Estimates for ideal, clean interfaces

ML-predicted r2SCAN+rVV10 gives Cmmm Ta5B6(010) on P42/mnm NiF2(110) (remark: this method failed a lab check: work of separation) an ideal work of separation of 1.42 J/m².

ML-predicted r2SCAN+rVV10 gives P6/mmm ScB2(10-11) on P312 SrGeTeO6(0001) (remark: this method failed a lab check: work of separation) an ideal work of separation of 0.7 J/m².